Estimated by a model fitted to DFT

1. PbSe(100) [Fm-3m]/Ag2SiO3(001) [P2_12_12_1] junction: ML-r²SCAN+rVV10 work of separation 1.2 J/m²
2. Cu(111) [Fm-3m]/Th3P4(110) [I-43d] junction: ML-r²SCAN+rVV10 (remark: this method failed a lab check: work of separation) work of separation 2.1 J/m²
3. TiN(001) on RhSi(001) (FeSi structure): ML-r²SCAN+rVV10 (remark: this method has passed no lab check, and failed one on pairs that react) work of separation 1.8 J/m²
4. Ni2In3(01-11) [P-3m1]/Co2FeAl(100) [Fm-3m] junction: ML-r²SCAN+rVV10 work of separation 2.8 J/m²
5. Rh(001) deposited on SnO2(101) (rutile type): ML-r²SCAN+rVV10 (remark: this method failed a lab check: a work of adhesion's change between two substrates) work of separation 2.4 J/m²
6. Pnma Ni3B(001) on Cmmm Nb5B6(010): ML-r²SCAN+rVV10 work of separation 5.4 J/m²
7. Ni3Se2(11-20) [R32]/HoRh(100) [Pm-3m] junction: ML-r²SCAN+rVV10 work of separation 3.4 J/m²
8. Im-3m Li(100) on Cmcm BaCu4S3(021): ML-r²SCAN+rVV10 (remark: this method failed a lab check: work of separation) work of separation 1.6 J/m²
9. CaGa2As2(10-14) [R-3m]/ZnAl2O4(111) [Fd-3m] junction: ML-r²SCAN+rVV10 work of separation 2 J/m²
10. In(110) [I4/mmm]/LuMg(100) [Pm-3m] junction: ML-r²SCAN+rVV10 work of separation 2.4 J/m²
11. C2 Ni5Ge3(100) on Fm-3m ScN(100): ML-r²SCAN+rVV10 (remark: this method failed a lab check: work of separation) work of separation 2.3 J/m²
12. SrTl(110) [Pm-3m]/RuGe(110) [P2_13] junction: ML-r²SCAN+rVV10 (remark: this method failed a lab check: work of separation) work of separation 2 J/m²
13. P63/mcm Zr5Al3C(10-10) on Pnma PtSi(101): ML-r²SCAN+rVV10 work of separation 3.5 J/m²
14. CuSe2(010) [Pnnm]/TiAl(101) [P4/mmm] junction: ML-r²SCAN+rVV10 work of separation 2.1 J/m²
15. Al(111) on NbB(111) (CrB structure): ML-r²SCAN+rVV10 (remark: this method has passed no lab check, and failed one on pairs that react) work of separation 3.3 J/m²
16. ThN(100) [Fm-3m]/B6O(01-12) [R-3m] junction: ML-r²SCAN+rVV10 (remark: this method failed a lab check: work of separation) work of separation 3.3 J/m²